{"formula": "Zr3Ge3Ga", "sg": "Cmcm", "xc": "ML-DFT-r2SCAN", "bulk resistivity at room temperature [μΩ cm]": 41.0}
{"formula": "AlAsSb (Sb fraction 0.9375)/InGaSb (In fraction 0.4375) interface on GaSb(001)", "xc": "ML-HSE06 + SOC", "remark": "this method failed a lab check", "valence band offset (first layer relative to the second layer) [eV]": -0.63}
{"formula": "La6Fe5Co10Si12 (lanthanum iron cobalt silicide)", "sg": "Fmmm", "xc": "ML-DFT-r2SCAN", "free-carrier plasma frequency [eV]": 1.73}
{"formula": "SnS2 (tin disulfide)", "sg": "P2_1/c", "case": "Co replacing Sn", "xc": "ML-DD-RSH-CAM", "remark": "further charges may be stable", "transition level ε(0/-) measured from the VBM [eV]": 1.19}
{"formula": "cubic sodium fluoride (100)/monoclinic zinc tungstate (010)", "xc": "ML-r2SCAN+rVV10 with HSE06 band edges", "valence band offset (film relative to the substrate) [eV]": -1.65}
{"formula": "BaLaSe2", "sg": "P63/mmc", "xc": "ML-r2SCAN+rVV10", "free-carrier plasma frequency [eV]": 3.28}
{"formula": "Zn8B12O25", "sg": "Cm", "xc": "ML-r2SCAN+rVV10", "shear modulus [GPa]": 85}
{"formula": "La4In3Ga", "sg": "P4/mmm", "xc": "ML-DFT-r2SCAN", "estimated band gap [eV]": 0.00}
{"formula": "amorphous Hf0.7La0.3O1.59N0.18 on 4H-SiC", "xc": "ML-r2SCAN with hybrid band edges", "remark": "a learned potential made the glass; this method failed a lab check", "electron barrier height [eV]": 0.51}
{"formula": "Y3Au2 contact on InGaAs2(001)", "xc": "ML-r2SCAN with HSE06 band edges", "remark": "this method failed a lab check", "electron barrier height [eV]": -0.34}
{"formula": "Sr3Pu3Mn2Tl6Br30", "sg": "P-1", "xc": "ML-r2SCAN+rVV10", "m_e* [m_e]": 24.0}
{"formula": "NbRh3 contact on SiGe(100)", "xc": "ML-DFT-r2SCAN", "specific interfacial energy [J/m2]": -0.44}
{"formula": "K4Cr2CdAs2S9(104) surface", "sg": "P2_1/m", "xc": "ML-r2SCAN+rVV10", "valence band maximum below the vacuum level [eV]": 4.10}
{"formula": "LaTi2ZnV intermetallic", "sg": "P4/nmm", "case": "(101) slab", "xc": "ML-DFT-r2SCAN", "work function [eV]": 3.11}
{"formula": "non-crystalline Al28.1Si6P3.4O62.5", "xc": "ML-DFT-r2SCAN", "remark": "a learned potential made the glass", "ε(0)": 7.01}
{"formula": "NaAgGeS3(11-1) surface", "sg": "Cc", "case": "from the bulk band edges", "xc": "ML-r2SCAN+rVV10", "valence band maximum below the vacuum level [eV]": 5.50}